These calculated values have been blurred a little, so none is exact.

Turning to a defect pair of a substitutional F impurity at the S site and a substitutional F impurity at the S site in 2H-MoS$_{2}$ (No. 194) (remark: F_S–F_S(+2) has its parts in two layers), the approximate HSE06 association energy (positive if bound) for (F$_{S}$–F$_{S}$)$^{••}$ from F$_{S}^{•}$ + F$_{S}^{•}$ amounts to 0.35 eV.
Next is C migration by the interstitial mechanism in MgO (Fm-3m, rock-salt, charge +4), where approximate HSE06 puts the 3D migration energy barrier E$_{m}$ at about 2.50 eV.
The approximate r²SCAN number for the dopant energy on the As sublattice deep inside In$_{0.5}$Al$_{0.5}$As, relative to the primary interface site of Se incorporated on the As sublattice at the In$_{0.5}$Al$_{0.5}$As-on-In$_{0.5}$Ga$_{0.5}$As(001) interface (2D concentration of 1.44×10¹⁴ atoms per cm²) is about 0.17 eV.
Next is P for Si in plane 2 (site 4, with 4 Si as neighbours) at a contact of amorphous Pt0.50Si0.50 on Si, sample 2, where approximate r2SCAN (Ansatz, on VASP's structure, k points: 4, spin orbit: False) puts the ΔΦ$_{Bn}$ at -0.2 eV.
In this work, the valence band offset of the bottom layer with respect to the top layer for the germanium monosulfide/WSi$_{2}$N$_{4}$ vdW heterojunction (remark: this method failed a lab check: barrier for holes) at the approximate r2SCAN+rVV10 with HSE06 band edges level is about 0.0 eV.
When a defect pair of a substitutional Sn impurity at the Ga site and a substitutional In impurity at the Ga site in GaN is treated with approximate HSE06, the association energy (positive if bound) for neutral defects is about 0.4 eV.
When F on O's site next to Ga on Mg's site in MgO (Fm-3m) is treated with approximate HSE06, the association energy (positive if bound) for neutral defects is about 1.96 eV.
For reference, the approximate r2SCAN+rVV10 with HSE06 band edges E$_{F}$ − E$_{v}$ at the interface for a rhombohedral antimony(0001)/marcasite-type osmium diantimonide (010) stack (remark: this method failed a lab check: a barrier's change between two metals on one substrate) is about 0.93 eV.
